Machine-learning estimates, not calculations

compound & functional & remark & interfacial work of separation [J/m2] \\
\hline
MoSi$_2$(001) (I4/mmm) deposited on Rb$_2$SnCl$_6$(100) (Fm$\bar{3}$m) & estimated r²SCAN+rVV10 & this method failed a lab check: work of separation & 0.34 \\
AlInP$_2$(100) (P$\bar{4}$m2) [zincblende (110)] deposited on Al$_2$O$_3$(100) (C2/m) & estimated r²SCAN+rVV10 & - & 0.44 \\
TiH$_2$(101) (I4/mmm) deposited on CuI(10$\bar{1}$0) (P6$_3$mc) & estimated r²SCAN+rVV10 & this method failed a lab check: work of separation & 0.61 \\
CaTi$_2$O$_4$(001) (Cmcm) deposited on V$_3$Sb(100) (Pm$\bar{3}$n) & estimated r²SCAN+rVV10 & - & 2.33 \\
Pnma SrNbO3(100) on P6/mmm YB2(11-20) & estimated r²SCAN+rVV10 & - & 2.96 \\
TiGe$_2$(001) (Fddd) deposited on Pt$_2$B(0001) (P6$_3$/mmc) & estimated r²SCAN+rVV10 & - & 3.65 \\
Ar(111) (Fm$\bar{3}$m) deposited on HfO$_2$(001) (P4$_2$/nmc) & estimated r²SCAN+rVV10 & - & 0.2 \\
BaNb$_4$O$_6$(001) (P4/mmm) deposited on AgGaS$_2$(101) (I$\bar{4}$2d) & estimated r²SCAN+rVV10 & this method failed a lab check: work of separation & 0.87 \\
Ca(001)/YF$_3$(111) & estimated r²SCAN+rVV10 & this method failed a lab check: a work of adhesion's change between two substrates & 1.01 \\
Ta$_3$B$_2$(100) (P4/mbm) deposited on BeSe(110) (F$\bar{4}$3m) & estimated r²SCAN+rVV10 & this method failed a lab check: work of separation & 1.45 \\
Pd$_3$Sn(100) (Pm$\bar{3}$m) deposited on MgS(100) (Fm$\bar{3}$m) & estimated r²SCAN+rVV10 & this method failed a lab check: work of separation & 1.43 \\
TaSi$_2$(0001) (P6$_4$22) deposited on SmSI(0001) (R$\bar{3}$m) & estimated r²SCAN+rVV10 & this method failed a lab check: work of separation & 0.77 \\
YB$_2$(11$\bar{2}$0) (P6/mmm) deposited on Ni$_3$P(101) (I$\bar{4}$) & estimated r²SCAN+rVV10 & - & 3.45 \\
TmAu(100) (Pm$\bar{3}$m) deposited on SrY$_2$O$_4$(001) (Pnma) & estimated r²SCAN+rVV10 & this method failed a lab check: work of separation & 1.81 \\
Ta(110)/CeO$_2$(110) & estimated r²SCAN+rVV10 & this method failed a lab check: a work of adhesion's change between two substrates & 3.02 \\
NbGa$_3$(001) (I4/mmm) deposited on Hf(10$\bar{1}$0) (P6$_3$/mmc) & estimated r²SCAN+rVV10 & - & 3.75 \\
YZn(100) (Pm$\bar{3}$m) deposited on MgV$_2$O$_6$(001) (C2/m) & estimated r²SCAN+rVV10 & this method failed a lab check: work of separation & 3.42 \\
YPt$_3$(110) (Pm$\bar{3}$m) deposited on V$_8$N(110) (P4$_2$/mnm) & estimated r²SCAN+rVV10 & - & 5.7 \\
Fm-3m YSe(100) on Pnma IrSi(101) & estimated r²SCAN+rVV10 & - & 2.41 \\
SrTiN$_2$(001) (P4/nmm) deposited on TiCoSb(110) (F$\bar{4}$3m) & estimated r²SCAN+rVV10 & - & 0.83 \\
KHoS$_2$(10$\bar{1}$4) (R$\bar{3}$m) deposited on Li$_3$As(10$\bar{1}$0) (P6$_3$/mmc) & estimated r²SCAN+rVV10 & - & 0.64 \\
P42/ncm AuBr(001) on I4/mcm SrS2(001) & estimated r²SCAN+rVV10 & - & 0.2 \\
Fm-3m CaO(100) on I41/amd ScVO4(101) & estimated r²SCAN+rVV10 & - & 1.24 \\
Ru(0001) on Li2O(111) (antifluorite structure) & estimated r²SCAN+rVV10 & this method failed a lab check: a work of adhesion's change between two substrates & 0.76 \\
La$_3$TaO$_7$(100) (Cmcm) deposited on NdSF(001) (P4/nmm) & estimated r²SCAN+rVV10 & - & 0.73 \\
Mo$_5$Si$_3$(100) (I4/mcm) deposited on PdTe$_2$(0001) (P$\bar{3}$m1) & estimated r²SCAN+rVV10 & - & 2.44 \\
P213 PtAl(100) on Pnma ZrPtGe(001) & estimated r²SCAN+rVV10 & - & 2.75 \\
Pnma ZrGe(010) on P3221 SiO2(10-10) & estimated r²SCAN+rVV10 & this method failed a lab check: work of separation & 2.72 \\
Zr$_2$InN(10$\bar{1}$0) (P6$_3$/mmc) deposited on RbO(011) (Immm) & estimated r²SCAN+rVV10 & this method failed a lab check: work of separation & 0.36 \\
MnIr(110) (P4/mmm) deposited on TiIr$_3$(110) (Pm$\bar{3}$m) & estimated r²SCAN+rVV10 & - & 5.16 \\
GaF$_3$(01$\bar{1}$2) (R$\bar{3}$c) deposited on HfO$_2$(001) (Pbca) & estimated r²SCAN+rVV10 & - & 1.03 \\
Im-3m W(110) on Pm-3m Cu3Au(111) & estimated r²SCAN+rVV10 & - & 4 \\